Surrogate-model predictions

{"formula": "4H-SiC", "case": "B on Si's site next to Mg on Si's site", "xc": "estimated HSE06", "remark": "shallow levels aren't counted", "ε(-1/-2) referenced to the valence band edge [eV]": 1.2}
{"formula": "wurtzite GaN", "case": "nearest-neighbour pair of a single Mg atom replacing Ga and one La atom in place of a host Ga atom", "xc": "ML-predicted HSE06", "remark": "shallow levels aren't counted", "0/-1 ionization level above the VBM [eV]": 0.8}
{"formula": "diamond cubic Si", "sg": "Fd-3m", "case": "complex of a Se atom occupying a Si site and a Be atom at an interstitial site", "xc": "surrogate HSE06", "remark": "shallow levels aren't counted", "+2/+1 ionization level above the VBM [eV]": 0.56}
{"formula": "diamond (C)", "case": "vanadium in an interstitial position adjacent to substitutional Ge", "xc": "ML-HSE06", "remark": "shallow levels aren't counted", "charge-state transition level (0/-) referenced to the VBM [eV]": 4.43}
{"formula": "β-Ga2O3", "sg": "C2/m", "case": "Ti on the Ga sublattice paired with Ti at a site normally held by Ga at nearest-neighbour distance", "xc": "ML-HSE06", "remark": "shallow levels aren't counted", "ε(+2/+1) referenced to the valence band edge [eV]": 3.11}
{"formula": "cubic BAs", "sg": "F-43m", "case": "1NN complex of C on the As sublattice with substitutional Nb on the B site", "xc": "ML-estimated HSE06", "remark": "shallow levels aren't counted", "+1/0 level relative to the VBM [eV]": 0.94}
{"formula": "wurtzite AlN", "sg": "P63mc", "case": "nearest-neighbor pair of an extra, interstitial manganese atom and substitutional sulfur on the nitrogen sublattice", "xc": "estimated HSE06", "remark": "shallow levels aren't counted", "0/-1 ionization level above the VBM [eV]": 5.6}
{"formula": "Hf0.5Zr0.5O2 in hafnia's polar orthorhombic form, with Hf and Zr in alternate (001) planes", "case": "F at a site normally held by O as a nearest neighbour of Si at a site normally held by Zr", "xc": "ML-predicted HSE06", "remark": "shallow levels aren't counted", "transition level above valence band (-1/-3) [eV]": 5.24}
{"formula": "h-BN", "case": "vacant N site next to an extra Na atom between lattice sites", "xc": "ML-predicted HSE06", "remark": "shallow levels aren't counted", "location of ε(+1/0) above the valence band edge [eV]": 2.48}
{"formula": "monoclinic ZrO2", "sg": "P21/c", "case": "nearest-neighbor pair of a Cu interstitial and substitutional Ge on the Zr sublattice", "xc": "ML-predicted HSE06", "remark": "shallow levels aren't counted", "+3/+2 charge-state transition energy above the VBM [eV]": 0.46}
{"formula": "InGaZnO4", "sg": "P2/m", "case": "Sn substituting for Ga beside Nb at a Zn site, an ordered alloy", "xc": "ML-predicted HSE06", "remark": "shallow levels aren't counted", "transition level above valence band (+4/+3) [eV]": 1.87}
{"formula": "α-quartz SiO2", "case": "C atom occupying an O site next to a Fe interstitial", "xc": "ML-HSE06", "remark": "shallow levels aren't counted", "ε(+2/+1) referenced to the valence band edge [eV]": 1.28}
{"formula": "cubic ZnTe", "case": "nearest-neighbor pair of N replacing a Te atom and F substituting for Te", "xc": "ML-HSE06", "remark": "shallow levels aren't counted", "thermodynamic charge transition level (0/-2) from the valence band [eV]": 1.83}
{"formula": "beta-Si3N4", "case": "nearest-neighbor pair of a Li_Si substitution and substitutional Hf on the Si sublattice", "xc": "surrogate HSE06", "remark": "shallow levels aren't counted", "0/-1 level relative to the VBM [eV]": 0.83}
{"formula": "α-Al2O3", "case": "Cr at an interstitial site and the Li interstitial side by side", "xc": "estimated HSE06", "remark": "shallow levels aren't counted", "position of the +4/+3 level above the VBM [eV]": 1.29}
{"formula": "monoclinic HfO2", "case": "first-neighbour pair formed by the S-on-O substitution and interstitial Fe", "xc": "ML-estimated HSE06", "remark": "shallow levels aren't counted", "(+5/+4) level measured from the valence band maximum [eV]": 1.29}
{"formula": "wurtzite BeO", "sg": "P63mc", "case": "C replacing an O atom paired with Zn replacing a Be atom", "xc": "surrogate HSE06", "remark": "shallow levels aren't counted", "0/-1 thermodynamic level (from VBM) [eV]": 4.17}
{"formula": "2H-WSe2", "case": "iodine replacing a selenium atom next to interstitial manganese", "xc": "estimated HSE06", "remark": "shallow levels aren't counted", "E(+3/+2) − E_VBM [eV]": 0.34}
{"formula": "2H-MoS2", "case": "complex of the Ta-on-Mo substitution and one Zr atom in place of a host Mo atom at nearest-neighbour separation", "xc": "ML-estimated HSE06", "remark": "shallow levels aren't counted", "thermodynamic -1/-2 level above the valence band [eV]": 0.2}
{"formula": "CaF2", "sg": "Fm-3m", "case": "carbon replacing a fluorine atom paired with manganese at a calcium site", "xc": "surrogate HSE06", "remark": "shallow levels aren't counted", "E(0/-1) − E_VBM [eV]": 5.59}
{"formula": "zircon-type HfSiO4", "case": "vacancy left by a missing Hf atom in the first coordination shell of a single Fe interstitial", "xc": "ML-predicted HSE06", "remark": "shallow levels aren't counted", "-2/-3 thermodynamic level (from VBM) [eV]": 4.19}
{"formula": "zircon, ZrSiO4", "case": "Al on Si's site next to Mg on Si's site", "xc": "ML-predicted HSE06", "remark": "shallow levels aren't counted", "transition level for -2/-3 relative to the VBM [eV]": 2.06}
{"formula": "zinc-blende GaAs", "case": "1NN complex of Ta substituting for Ga with Te on the As sublattice", "xc": "surrogate HSE06", "remark": "shallow levels aren't counted", "(+2/+1) level measured from the valence band maximum [eV]": 0.4}
{"formula": "zinc-blende GaSb", "case": "O_Sb-N_i complex", "xc": "surrogate HSE06", "remark": "shallow levels aren't counted", "position of the 0/-2 level above the VBM [eV]": 0.74}